Estimates, from a fitted model

Columns: ML-estimated highest optical phonon frequency [cm⁻¹]; ML-estimated mean atomic volume [Å³]
HgRbI3: 168 43.3
MnPbN2O6: 1380 13.27
Cu4Cs2Cl9: 320 26.3
BaLu2MnBi2Sb: 201 30.2
PH4BrO4: 3374 12.11
InZn2SbO6: 709 11.46
N0.01Li0.99AuC2: 2072 16.47
YZnO3 (Pnma): 649 12.44
LiSr2IO6: 743 12.57
GdCs3Br6: 171 42.6
SnAsW: 265 18.72
Cu2GeAg6Se2O12: 823 13.70
LiCs3Ir2O6: 751 18.62
SnHo2O5: 733 13.85
AgSeO4: 873 13.92
IrLi3C2: 1340 11.70
Ba0.1Sr1.9Fe0.97Re0.89O6 (#12): 750 12.50
RuZn (P213): 244 13.81
RhYSeO6: 765 11.73
GeMo2S8: 548 24.4
Na3YF6: 492 13.78
Rb2KIn0.96Ce0.04F6: 500 19.01
HgCu2K4Cs3Br13: 241 34.9
GaCsO8S2: 1274 14.94